melt-quenched amorphous Si0.95B0.05O0.887N0.726 by ML-r²SCAN (remark: a learned potential made the glass) => static relative permittivity εr 5.73
interface between RhBi2 and AlGaN2(10-10) by ML-r²SCAN => interfacial energy 2.05 J/m²
tetragonal BeCdSi2P4 in No. 82, T/K = 300 by ML-r²SCAN => kL (no isotope scattering) 21.0 W m⁻¹ K⁻¹
trigonal Fr2PoO3 in No. 147, vacant Fr site (Va_Fr) by ML-r²SCAN+rVV10 with HSE06 band edges (remark: further charges may be stable) => (0/-) charge transition level above the VBM 1.16 eV
K2W2O7 in C2/m by ML-r²SCAN+rVV10 => E_f -2.38 eV/atom
amorphous Si58Ni25B12Al5 oxynitride with 20% N by ML-r²SCAN with HSE06's shift (remark: a learned potential made the glass; this method failed a lab check) => predicted optical band gap Eg from the Tauc plot 4.64 eV
melt-quenched amorphous Si0.86Ta0.09Al0.05O1.139N0.587 by ML-r²SCAN (remark: a learned potential made the glass) => per-atom formation energy -2.18 eV/atom
Mo(111)/1L-InSe contact by ML-r²SCAN+rVV10 => unrelaxed work of separation W_sep 4.24 J/m²
orthorhombic Ru2Pt3Au3 in No. 47 by ML-r²SCAN => free-carrier plasma frequency 4.49 eV
crystalline WZrN2 gate electrode on HfO2 by ML-r²SCAN (remark: a learned potential made the glass) => unrelaxed work of separation 1.49 J/m²
Pm-3m YPd3(110) on top of I4/mmm Pr2O2Te(102) by ML-r²SCAN+rVV10 with HSE06 band edges (remark: this method failed a lab check; 4f levels left out) => electron injection barrier 1.22 eV
monoclinic Ti2PdGe2 in No. 12 by ML-r²SCAN => predicted Eg 0.00 eV
melt-quenched amorphous 75.1SiO2·12.1Al2O3·9.2TiO2·3.5La2O3 by an ML model of a learned potential => ρ 2.57 g/cm³
orthorhombic V3GaAu in No. 74 by ML-r²SCAN => free-carrier plasma frequency 2.34 eV
BaTiO3/K0.5Na0.5Ta0.5Nb0.5O3 heterostructure, pseudomorphic on KNbO3(001) by an ML model of a dielectric-dependent hybrid + spin-orbit coupling (remark: this method failed a lab check) => valence band offset (BaTiO3 relative to K0.5Na0.5Ta0.5Nb0.5O3) 0.25 eV
hexagonal CaCe3Zn4Ge3O4 in No. 187 by ML-r²SCAN => predicted Eg 0.00 eV
rhombohedral Pr4Ge5B5Rh6 in No. 160 by ML-r²SCAN => E_f -0.75 eV/atom
monoclinic ZrTi5N5 in No. 8 by ML-r²SCAN (remark: without LO-TO splitting) => highest-frequency Γ mode without LO–TO splitting 612 cm⁻¹
amorphous In11As53Se36 by ML-r²SCAN with HSE06's shift (remark: a learned potential made the glass; this method failed a lab check) => predicted optical band gap Eg from the Tauc plot 1.10 eV
orthorhombic Ba4C3O10 (101) in No. 42 by ML-r²SCAN => ionization potential (IP) 4.62 eV
stack of two ScSe3 monolayers by ML-r²SCAN+rVV10 (remark: this method failed a lab check) => work of separation 0.380 J/m²
melt-quenched amorphous Ga23Si11Te66 by ML-r²SCAN+D3 (remark: a learned potential made the glass) => predicted band gap excluding tail states 1.18 eV
tetragonal BaPt2As2 (103) in No. 139 by ML-r²SCAN => electron work function 3.66 eV
melt-quenched amorphous (La2O3)0.66(Al2O3)0.34 by ML-r²SCAN+rVV10 (remark: a learned potential made the glass) => Young's modulus 86 GPa
melt-quenched amorphous Si75C5H20 (at.%, ρ = 2.339 g/cm³) by ML-r²SCAN+rVV10 (remark: a learned potential made the glass) => Young's modulus 108 GPa
orthorhombic Y3O4Br in No. 63, substitutional C impurity at the O site (C_O) by ML-HSE06 (remark: further charges may be stable) => (0/-) charge transition level above the VBM 3.49 eV
Fm-3m Pt(111)/F-43m BeTe(110) stack by ML-r²SCAN+rVV10 (remark: this method failed a lab check) => work of separation 1.94 J/m²
cubic Sr6NpO8 in No. 225 by ML-r²SCAN => mh* 17.3 m0
melt-quenched amorphous 72.6ZrO2·27.4Bi2O3 by ML-r²SCAN with HSE06's shift (remark: a learned potential made the glass; this method failed a lab check) => predicted optical band gap Eg from the Tauc plot 3.68 eV
monoclinic Sr2Ga2O5 in No. 13 by ML-r²SCAN (remark: without LO-TO splitting) => highest-frequency Γ mode without LO–TO splitting 763 cm⁻¹
Ca4ScGe5 in P4/mmm by ML-r²SCAN => bulk modulus B 54 GPa
La2Ba2RuHg2 in C2/m, neutral Ru vacancy, Ru-rich by ML-r²SCAN => formation energy E_f 0.34 eV